Estimates from a network trained on simulations for real and hypothetical materials.

With ML-DFT (r2SCAN), we obtain for monoclinic W2Sb3 (space group Cm) a permittivity at 633 nm (ε2) of 16.6.
Calculations on La6As5Se (space group C2/m) with ML-r2SCAN+rVV10 yield an absorption of a small sphere in water (700 to 1350 nm) of 2.85 μm²/μm³.
With ML-r2SCAN+rVV10, we obtain for monoclinic Nb6Mo2Se3S16Br9 (space group P21/c) a hole density of states mass of 5.2 m_e.
With ML-r2SCAN+rVV10 and r2SCAN, we obtain for FrGaSi2Se4 (space group R-3) a total infrared intensity of 1491 km/mol.
With ML-DFT (r2SCAN), we obtain for hexagonal NaV3O6(PtO3)2 (space group P63) an electron mass (along c) of 4.6 m_e.
With ML-DFT (r2SCAN), we obtain for monoclinic Sc3Pt2Zn9 (space group Cm) a daylight through a 10 nm film of 29.4 %.
Calculations on LaNiB (space group I41/acd) with ML-DFT (r2SCAN) yield a cohesive energy of 5.32 eV/atom.
With ML-DFT (r2SCAN), we obtain for tetragonal Zr2Ti7Co6Pd3 (space group I4/mmm) a permittivity at 633 nm (ε2) of 22.5.